a-P$_{0.7}$Ga$_{0.3}$O$_{2.2}$/1L-MoSe$_2$ heterojunction by ML-r2SCAN with hybrid band edges (remark: a learned potential made the glass; this method failed a lab check) => conduction-band offset (P$_{0.7}$Ga$_{0.3}$O$_{2.2}$ minus MoSe$_2$) 1.65 eV
amorphous Si0.7Al0.3O1.13N0.48 on 4H-SiC by ML-r2SCAN with hybrid band edges (remark: a learned potential made the glass; this method failed a lab check) => conduction-band offset (Si$_{0.7}$Al$_{0.3}$O$_{1.13}$N$_{0.48}$ minus 4H-SiC) 1.95 eV
amorphous Hf0.8Zr0.2O2 on Ge by ML-r2SCAN with hybrid band edges (remark: a learned potential made the glass; this method failed a lab check) => conduction-band offset (Hf$_{0.8}$Zr$_{0.2}$O$_2$ minus Ge) 2.57 eV
a-Nb$_{0.7}$Dy$_{0.3}$O$_{2.2}$/4H-SiC heterojunction by ML-r2SCAN with hybrid band edges (remark: a learned potential made the glass; this method failed a lab check; 4f levels left out) => conduction-band offset (Nb$_{0.7}$Dy$_{0.3}$O$_{2.2}$ minus 4H-SiC) -0.25 eV
a-Sn$_{0.9}$Sc$_{0.1}$O$_{1.95}$/Si heterojunction by ML-r2SCAN with hybrid band edges (remark: a learned potential made the glass; this method failed a lab check) => conduction-band offset (Sn$_{0.9}$Sc$_{0.1}$O$_{1.95}$ minus Si) -1.24 eV
a-Tm$_{0.8}$Nb$_{0.2}$O$_{1.7}$/4H-SiC heterojunction by ML-r2SCAN with hybrid band edges (remark: a learned potential made the glass; this method failed a lab check; 4f levels left out) => conduction-band offset (Tm$_{0.8}$Nb$_{0.2}$O$_{1.7}$ minus 4H-SiC) -0.02 eV
a-Sn$_2$Sc$_2$O$_7$/Si$_3$Ge heterojunction by ML-r2SCAN with hybrid band edges (remark: a learned potential made the glass; this method failed a lab check) => conduction-band offset (Sn$_2$Sc$_2$O$_7$ minus Si$_3$Ge) 0.15 eV
a-Sc$_{0.7}$Ba$_{0.3}$O$_{1.35}$/Si heterojunction by ML-r2SCAN with hybrid band edges (remark: a learned potential made the glass; this method failed a lab check) => conduction-band offset (Sc$_{0.7}$Ba$_{0.3}$O$_{1.35}$ minus Si) 1.60 eV
a-Sc$_{0.9}$Ta$_{0.1}$O$_{1.6}$/Si heterojunction by ML-r2SCAN with hybrid band edges (remark: a learned potential made the glass; this method failed a lab check) => conduction-band offset (Sc$_{0.9}$Ta$_{0.1}$O$_{1.6}$ minus Si) 1.43 eV
a-Si$_{0.9}$Sr$_{0.1}$O$_{1.9}$/GaSb heterojunction by ML-r2SCAN with hybrid band edges (remark: a learned potential made the glass; this method failed a lab check) => conduction-band offset (Si$_{0.9}$Sr$_{0.1}$O$_{1.9}$ minus GaSb) 3.44 eV
a-Al$_{0.8}$Si$_{0.2}$O$_{0.64}$N$_{0.64}$/Si heterojunction by ML-r2SCAN with hybrid band edges (remark: a learned potential made the glass; this method failed a lab check) => conduction-band offset (Al$_{0.8}$Si$_{0.2}$O$_{0.64}$N$_{0.64}$ minus Si) 1.26 eV
a-Ge$_{0.7}$Al$_{0.3}$O$_{1.85}$/4H-SiC heterojunction by ML-r2SCAN with hybrid band edges (remark: a learned potential made the glass; this method failed a lab check) => conduction-band offset (Ge$_{0.7}$Al$_{0.3}$O$_{1.85}$ minus 4H-SiC) 0.17 eV
a-Ca$_{0.8}$Sn$_{0.2}$O$_{1.2}$/1L-MoS$_2$ heterojunction by ML-r2SCAN with hybrid band edges (remark: a learned potential made the glass; this method failed a lab check) => conduction-band offset (Ca$_{0.8}$Sn$_{0.2}$O$_{1.2}$ minus MoS$_2$) 2.51 eV
a-Zr$_{0.8}$Pr$_{0.2}$O$_{1.9}$/GaN heterojunction by ML-r2SCAN with hybrid band edges (remark: a learned potential made the glass; this method failed a lab check; 4f levels left out) => conduction-band offset (Zr$_{0.8}$Pr$_{0.2}$O$_{1.9}$ minus GaN) 1.43 eV
a-Ti$_{0.7}$La$_{0.3}$O$_{1.13}$N$_{0.48}$/GaN heterojunction by ML-r2SCAN with hybrid band edges (remark: a learned potential made the glass; this method failed a lab check) => conduction-band offset (Ti$_{0.7}$La$_{0.3}$O$_{1.13}$N$_{0.48}$ minus GaN) 0.53 eV
a-Zr$_{0.6}$Y$_{0.4}$O$_{1.8}$/Ge heterojunction by ML-r2SCAN with hybrid band edges (remark: a learned potential made the glass; this method failed a lab check) => conduction-band offset (Zr$_{0.6}$Y$_{0.4}$O$_{1.8}$ minus Ge) 2.39 eV
a-Mg$_2$Sc$_2$O$_5$/1L-MoTe$_2$ heterojunction by ML-r2SCAN with hybrid band edges (remark: a learned potential made the glass; this method failed a lab check) => conduction-band offset (Mg$_2$Sc$_2$O$_5$ minus MoTe$_2$) 2.64 eV
a-Sn$_{0.8}$Ga$_{0.2}$O$_{1.9}$/4H-SiC heterojunction by ML-r2SCAN with hybrid band edges (remark: a learned potential made the glass; this method failed a lab check) => conduction-band offset (Sn$_{0.8}$Ga$_{0.2}$O$_{1.9}$ minus 4H-SiC) -1.85 eV
amorphous Sm0.8B0.2O0.6N0.6 on GaN by ML-r2SCAN with hybrid band edges (remark: a learned potential made the glass; this method failed a lab check; 4f levels left out) => conduction-band offset (Sm$_{0.8}$B$_{0.2}$O$_{0.6}$N$_{0.6}$ minus GaN) 0.67 eV
amorphous Zr0.8Sm0.2O1.9 on 4H-SiC by ML-r2SCAN with hybrid band edges (remark: a learned potential made the glass; this method failed a lab check; 4f levels left out) => conduction-band offset (Zr$_{0.8}$Sm$_{0.2}$O$_{1.9}$ minus 4H-SiC) 0.27 eV
a-Al$_{0.8}$B$_{0.2}$O$_{1.5}$/1L-MoS$_2$ heterojunction by ML-r2SCAN with hybrid band edges (remark: a learned potential made the glass; this method failed a lab check) => conduction-band offset (Al$_{0.8}$B$_{0.2}$O$_{1.5}$ minus MoS$_2$) 2.44 eV
amorphous Ta0.6Si0.4O2.3 on Ge by ML-r2SCAN with hybrid band edges (remark: a learned potential made the glass; this method failed a lab check) => conduction-band offset (Ta$_{0.6}$Si$_{0.4}$O$_{2.3}$ minus Ge) 2.01 eV
a-Hf$_{0.6}$Ti$_{0.4}$O$_2$/1L-WS$_2$ heterojunction by ML-r2SCAN with hybrid band edges (remark: a learned potential made the glass; this method failed a lab check) => conduction-band offset (Hf$_{0.6}$Ti$_{0.4}$O$_2$ minus WS$_2$) 0.88 eV
a-Y$_{0.8}$Ti$_{0.2}$O$_{1.6}$/1L-MoTe$_2$ heterojunction by ML-r2SCAN with hybrid band edges (remark: a learned potential made the glass; this method failed a lab check) => conduction-band offset (Y$_{0.8}$Ti$_{0.2}$O$_{1.6}$ minus MoTe$_2$) 2.55 eV